| Compound | Space group | Case | Method | Remark | (0/+1) defect level above the top of the valence band [eV] |
|---|---|---|---|---|---|
| aluminum molybdenum oxide Al2MoO6 | P42/mnm, #136 | Si substitutional on Al (Si_Al) | ML-HSE06 | further charges may be stable | 1.7 |
| Li2BiSbO6 | P2221, #17 | Li self-interstitial (Li_i) | ML-r²SCAN with HSE06 band edges | further charges may be stable | 2.6 |
| SrSbF7 | P21/m, #11 | F-site vacancy (V_F) | ML-r²SCAN with HSE06 band edges | further charges may be stable | 4.3 |
| ordered CdSe0.2S0.8 | R3m, #160 | In substitutional on Cd (In_Cd) | ML-r²SCAN+rVV10 with HSE06 band edges | further charges may be stable | 1.7 |
| barium oxide BaO2 | C2/c, #15 | Br substitutional on O (Br_O) | ML-r²SCAN with HSE06 band edges | further charges may be stable | 1.7 |
| cesium gadolinium vanadium oxide Cs3GdV2O8 | P-3m1, #164 | Cl substitutional on O (Cl_O) | ML-HSE06 | further charges may be stable | 3.1 |
| LiW2O5(AsO4) | P212121, #19 | As-site vacancy (V_As) | ML-r²SCAN with HSE06 band edges | further charges may be stable | 1.3 |
| TaON | C2/m | S on O's site | ML-HSE06 | further charges may be stable | 0.9 |
| aluminum oxide Al2O3 | R-3c, #167 | Sn substitutional on Al (Sn_Al) | ML-r2SCAN | further charges may be stable | 5.8 |
| BaSi2O2N2 | Pbcn, #60 | P substitutional on Si (P_Si) | ML-HSE06 | further charges may be stable | 4.4 |
| IrGeP | Pmn21, #31 | Ge-site vacancy (V_Ge) | ML-HSE06 | further charges may be stable | 0.3 |
| Te2O3F2 | P-1, #2 | Li interstitial (Li_i) | ML-r²SCAN+rVV10 with HSE06 band edges | further charges may be stable | 3.7 |
| Mg6Se5S | C2/m, #12 | Br substitutional on Se (Br_Se) | ML-HSE06 | further charges may be stable | 2.8 |
| double perovskite Sr2SmNbO6 | - | O-site vacancy (V_O) | ML-r²SCAN with HSE06 band edges | further charges may be stable; 4f levels left out | 4.3 |
| InGa2Se2S | R3c | F on Se's site | ML-HSE06 | further charges may be stable | 1.0 |
| zinc-blende HgTe | - | F substitutional on Te (F_Te) | ML-r²SCAN with HSE06 band edges | further charges may be stable | 0.2 |
| potassium dysprosium oxide KDyO2 | R-3m, #166 | O-site vacancy (V_O) | ML-DD-RSH-CAM | further charges may be stable; 4f levels left out | 5.5 |
| Nb-Mn-Co-Al compound NbMnCoAl | F-43m, #216 | Al-site vacancy (V_Al) | ML-HSE06 | further charges may be stable | 0.4 |
| strontium zinc oxide Sr2ZnO3 | Pnma, #62 | Sc substitutional on Zn (Sc_Zn) | ML-r²SCAN with HSE06 band edges | further charges may be stable | 4.3 |
| RaBiO2Br | Cmcm, #63 | Ra-on-Bi antisite defect (Ra_Bi) | ML-HSE06 | further charges may be stable | 0.5 |
| Ti2GeO6 | P-1 | interstitial Ti | ML-HSE06 | further charges may be stable | 4.2 |
| ordered Ga0.5Al0.5As | R3m, #160 | As-on-Al antisite defect (As_Al) | ML-r²SCAN with HSE06 band edges | further charges may be stable | 1.0 |
| Ba6SeS5 | C2/m, #12 | S-site vacancy (V_S) | ML-DD-RSH-CAM | further charges may be stable | 3.5 |
| Ag3SbSe2S2 | C2, #5 | W substitutional on Sb (W_Sb) | ML-HSE06 | further charges may be stable | 1.0 |
| Mg2GaGeN | P21/m | B on Ga's site | ML-HSE06 | further charges may be stable | 0.0 |
| CSn2O5 | Cmcm, #63 | Ti substitutional on Sn (Ti_Sn) | ML-HSE06 | further charges may be stable | 1.4 |
| Ca4SiN4 | P21/c, #14 | Sr substitutional on Ca (Sr_Ca) | ML-HSE06 | further charges may be stable | 0.3 |
| Mg2InPN4 | Pmn21, #31 | Li substitutional on Mg (Li_Mg) | ML-DD-RSH-CAM | further charges may be stable | 0.3 |
| Ba6SnNb4O18 | R-3m | W on Nb's site | ML-r²SCAN with HSE06 band edges | further charges may be stable | 4.0 |
| BaMg3TiN4 | Cm | V on Ti's site | ML-HSE06 | further charges may be stable | 2.2 |
| magnesium zirconium nitride MgZrN2 | P4/nmm, #129 | Zr-site vacancy (V_Zr) | ML-HSE06 | further charges may be stable | 0.8 |
| tetragonal double perovskite Sr2GaSbO6 | - | Sn substitutional on Ga (Sn_Ga) | ML-DD-RSH-CAM | further charges may be stable | 4.6 |